Estimated by a model fitted to DFT

Crystal & Case & Functional & Result \\
\hline
hexagonal BN & complex of nitrogen on the boron site and selenium substituting for nitrogen (N_B–Se_N) & ML-hybrid DFT (HSE06) & binding energy of the complex (positive = bound) for Fermi energy at the valence band edge -0.48 eV \\
Ge & complex of a substitutional cadmium dopant and the sodium interstitial (Cd_Ge–Na_i) & ML-estimated hybrid DFT (HSE06) & binding energy of the complex (positive = bound) for neutral defects 1.46 eV \\